Surrogate-model predictions

Task: estimate the ML-predicted hybrid DFT (HSE06) result for Ag on B's site next to C on N's site in BN (F-43m).
Answer: pairing energy (> 0 is attractive) for Ag_{B}[0] + C_{N}[0] ⇌ (Ag_{B}-C_{N})[0] 1.92 eV

Q: What does surrogate hybrid DFT (HSE06) give for Al on C's site next to Ni on C's site in C (Fd-3m)?
A: The pairing energy (> 0 is attractive) for p-type limit, E_F = E_v is 3.69 eV.

Task: estimate the estimated hybrid DFT (HSE06) result for the Ba–Si complex (Ba_{Zr}–Si_{O}) in baddeleyite (zirconia).
Answer: pairing energy (> 0 is attractive) for neutral defects 4.71 eV

Task: estimate the estimated hybrid DFT (HSE06) result for the Cd–Li complex (Cd_{Si}–Liᵢ) in alpha-quartz silica (No. 154) (remark: shallow levels aren't counted).
Answer: (+/0) CTL below the CBM 7.02 eV

Q: What does estimated hybrid DFT (HSE06) give for the As–Ca complex (As_{O}–Ca_{Al}) in sapphire (alumina) (remark: shallow levels aren't counted)?
A: The (+/0) CTL above the VBM is 2.45 eV.

Q: What does ML-estimated hybrid DFT (HSE06) give for the As–Ni complex (As_{Si}–Niᵢ) in zinc-blende Si₀.₅Ge₀.₅ (an ordered alloy) (remark: shallow levels aren't counted)?
A: The (+/0) CTL above the VBM is 1.02 eV.

Q: What does ML-hybrid DFT (HSE06) give for the Br–Se complex (Br_{Te}–Se_{Te}) in zinc-blende cadmium telluride?
A: The pairing energy (> 0 is attractive) for Br_{Te}[+] + Se_{Te}[0] ⇌ (Br_{Te}-Se_{Te})[+] is 0.06 eV.

Q: What does ML-estimated hybrid DFT (HSE06) give for In on Hf's site next to Na on Hf's site in monoclinic HfO2 (P21/c) (remark: shallow levels aren't counted)?
A: The (-/2-) CTL below the CBM is 4.47 eV.

Q: What does ML-predicted hybrid DFT (HSE06) give for the C–Cr complex (C_{O}–Crᵢ) in monoclinic ordered Hf₀.₅Zr₀.₅O₂ (No. 7) (an ordered alloy)?
A: The pairing energy (> 0 is attractive) for C_{O}[2-] + Crᵢ[2-] ⇌ (C_{O}-Crᵢ)[4-] is -0.02 eV.

Q: What does ML-estimated DFT (r2SCAN) give for Ba migration by the vacancy mechanism in Ga2O3 (C2/m) (β-phase, on Ga's site, paired with a vacancy of Ga, charge -4)?
A: The migration barrier is 2.34 eV.

Task: estimate the surrogate hybrid DFT (HSE06) result for Li on Ga's site next to interstitial Cl in zinc-blende GaAs (F-43m).
Answer: pairing energy (> 0 is attractive) for Li_{Ga}[2-] + Clᵢ[+] ⇌ (Li_{Ga}-Clᵢ)[-] 1.36 eV

Q: What does ML-predicted hybrid DFT (HSE06) give for interstitial C next to interstitial vanadium (V, which isn't a vacancy) in cubic Y2O3 (Ia-3)?
A: The pairing energy (> 0 is attractive) for neutral defects is 2.76 eV.

Task: estimate the ML-hybrid DFT (HSE06) result for the Mg–Mg complex (Mg_{Zn}–Mg_{Zn}) in zinc-blende ZnS.
Answer: pairing energy (> 0 is attractive) for Mg_{Zn}[0] + Mg_{Zn}[0] ⇌ (Mg_{Zn}-Mg_{Zn})[0] 0.04 eV

Q: What does ML-estimated hybrid DFT (HSE06) give for the La–Y complex (La_{Zn}–Y_{Zn}) in zinc-blende ZnSe?
A: The pairing energy (> 0 is attractive) for neutral defects is -0.22 eV.

Task: estimate the surrogate hybrid DFT (HSE06) result for Ga on Si's site next to Sc on Si's site in diamond cubic Si (Fd-3m) (remark: shallow levels aren't counted).
Answer: (0/-) CTL above the VBM 0.74 eV

Task: estimate the ML-predicted DFT (r2SCAN) result for diffusion of the S_{C}-V_{C} complex in cubic silicon carbide (No. 216) (3C, neutral charge state).
Answer: migration barrier 4.19 eV